Predictions of a model fitted to DFT for materials that may not exist (not simulated directly).

Formula  Space group  Functional  Estimated bandgap [eV]
Ga2 H9 K3  P6$_3$/mmc  ML-HSE06 hybrid DFT  4.61